- junction between AlGaN (Al fraction 0.4375) and In0.0625Al0.625Ga0.3125N, (0001) orientation, at the in-plane lattice constant of GaN: ML-HSE06 + SOC (remark: this method failed a lab check) conduction band offset ΔEc (positive if lower in Al0.4375Ga0.5625N) 0.0 eV
- junction between CdS and In0.125Al0.875P0.5625Sb0.4375, (001) orientation, at the in-plane lattice constant of InP: ML-HSE06 + SOC (remark: this method failed a lab check) conduction band offset ΔEc (positive if lower in CdS) 0.7 eV
- junction between GaAsP (P fraction 0.5) and AlAsP (P fraction 0.9375), (001) orientation, at the in-plane lattice constant of GaAs: ML-HSE06 + SOC (remark: this method failed a lab check) conduction band offset ΔEc (positive if lower in GaAs0.5P0.5) -0.6 eV
- junction between Zn0.1875Mg0.8125Se0.9375Te0.0625 and InP, (001) orientation, at the in-plane lattice constant of InP: ML-HSE06 + SOC (remark: this method failed a lab check) conduction band offset ΔEc (positive if lower in Zn0.1875Mg0.8125Se0.9375Te0.0625) -0.7 eV
- junction between In0.1875Ga0.8125As0.5625P0.4375 and GaAsSb (Sb fraction 0.0625), (001) orientation, at the in-plane lattice constant of GaAs: ML-HSE06 + SOC (remark: this method failed a lab check) conduction band offset ΔEc (positive if lower in In0.1875Ga0.8125As0.5625P0.4375) -0.1 eV
- AlAs0.75P0.25/In0.25Ga0.75As0.8125P0.1875 on GaAs0.1875P0.8125(001): ML-HSE06 + SOC (remark: this method failed a lab check) conduction band offset ΔEc (positive if lower in AlAs0.75P0.25) 0.2 eV
- junction between Zn0.625Cd0.375S0.375Te0.625 and InAlSb (In fraction 0.125), (001) orientation, at the in-plane lattice constant of InP: ML-HSE06 + SOC (remark: this method failed a lab check) conduction band offset ΔEc (positive if lower in Zn0.625Cd0.375S0.375Te0.625) 0.3 eV
- junction between AlAs and AlGaP (Al fraction 0.25), (110) orientation, at the in-plane lattice constant of GaAs: ML-HSE06 + SOC (remark: this method failed a lab check) conduction band offset ΔEc (positive if lower in AlAs) 0.0 eV
- junction between InGaSb (In fraction 0.25) and Al0.125Ga0.875As0.125Sb0.875, (001) orientation, at the in-plane lattice constant of GaSb: ML-HSE06 + SOC (remark: this method failed a lab check) conduction band offset ΔEc (positive if lower in In0.25Ga0.75Sb) 0.0 eV
- junction between MgS and Hg0.0625Mg0.9375S0.625Se0.375, (001) orientation, at the in-plane lattice constant of GaAs: ML-HSE06 + SOC (remark: this method failed a lab check) conduction band offset ΔEc (positive if lower in MgS) -0.5 eV
- In0.4375Al0.5625As/In0.25Al0.75As0.75Sb0.25 on InP(110): ML-HSE06 + SOC (remark: this method failed a lab check) conduction band offset ΔEc (positive if lower in In0.4375Al0.5625As) 0.3 eV
- Al0.1875Ga0.8125As0.8125Sb0.1875/In0.125Al0.625Ga0.25P on GaP(001): ML-HSE06 + SOC (remark: this method failed a lab check) conduction band offset ΔEc (positive if lower in Al0.1875Ga0.8125As0.8125Sb0.1875) -0.2 eV